Estimates from a network trained on simulations for known or invented materials (not first-principles results):

- monoclinic GaAlNb2O8 in P21: ML-HSE06 electronic permittivity 4.6
- orthorhombic Pt4GdGa(0 1 1) in Imm2: ML-RPBE adsorption energy of OH by RPBE -0.6 eV
- amorphous Al38Si32Sc30 oxide: an ML model of a learned potential density 2.9 g/cm³
- BaCa2Ag2Ge2Pt in I4/mmm, (110) surface: ML-RPBE adsorption energy of CO by RPBE -1.0 eV
- monoclinic Pd2NiTe6 in C2/m: ML-PBEsol resistivity at 300 K 34 μΩ cm
- orthorhombic Ca2SbO4(0 1 0) in Pbca, from the bulk band edges: ML-HSE06 ionization potential 4.8 eV
- monoclinic Al12Mg7Na9O36 in C2/m: ML-r²SCAN estimated band gap 0.3 eV
- LaScO3/PbZrO3 heterojunction grown on LaScO3(001): an ML model of a dielectric-dependent hybrid with spin–orbit coupling (remark: this method failed a lab check) hole barrier from the first layer into the second -0.8 eV
- Rh3Sn on amorphous HfO2: ML-r²SCAN (remark: a learned potential made the glass) unrelaxed work of separation 1.1 J/m²
- Ag2HgGeTe2S2 in C2, N on Te's site: an ML model of the study of a defect (r2SCAN+rVV10, against HSE06's band edges) (remark: further charges may be stable) defect's formation energy in mid-gap, under the growth that favours it 3.3 eV
- monoclinic Ag36Rb4Cs2Te21(2 0 -1) in C2/c: ML-r2SCAN+rVV10 ionization potential 4.2 eV
- orthorhombic MoZr3N6 in Cmc21, V(N)^0, nitrogen chemical potential at its upper limit: ML-r²SCAN defect formation energy 2.4 eV